Machine-learning estimates, not calculations

ML-estimated r²SCAN+rVV10 run on Cmcm ScSi(111)/Fm-3m NaF(100) interface (remark: this method failed a lab check: work of separation) finished: work of separation = 0.56 J/m²
ML-estimated r²SCAN+rVV10 run on Cmc21 Si2N2O(100) on Fm-3m K2SiF6(111) finished: work of separation = 0.29 J/m²
ML-estimated r²SCAN+rVV10 run on P42/mnm IrO2(101) on P-3m1 SrMg2As2(0001) (remark: this method failed a lab check: work of separation) finished: work of separation = 1.64 J/m²
ML-estimated r²SCAN+rVV10 run on P6₃/mmc Ru(10-10)/P4/mmm Ca₃BN₃(110) interface (remark: this method failed a lab check: work of separation) finished: work of separation = 2.59 J/m²